Within ML-r2SCAN, V<sub>3</sub>ZnAs (space group Cmcm) is found to have a C12 of 104 GPa.

Zr<sub>5</sub>In<sub>4</sub>C<sub>4</sub> (space group P-3m1) was studied in ML-r2SCAN, where its C12 equals 67 GPa.

Within ML-r2SCAN, MgIn<sub>2</sub>Dy (space group P4/mmm) is found to have a C12 of 35 GPa.

Within ML-r2SCAN, Cu4ZnAl (space group Pmmn) is found to have a C12 of 124 GPa.

C<sub>16</sub>H<sub>17</sub>SbO<sub>4</sub>MnZn (space group P2<sub>1</sub>) was studied in ML-r2SCAN+rVV10, where its C12 equals 9 GPa.

In<sub>4</sub>P<sub>8</sub>Pt<sub>7</sub>Rh<sub>21</sub> (space group P6<sub>3</sub>/m) was studied in ML-r2SCAN, where its C12 equals 175 GPa.

Within ML-r2SCAN, CaGaSb<sub>2</sub> (space group Pbam) is found to have a C12 of 31 GPa.

LaGa5O12 (space group R-3m) was studied in ML-r2SCAN, where its C12 equals 147 GPa.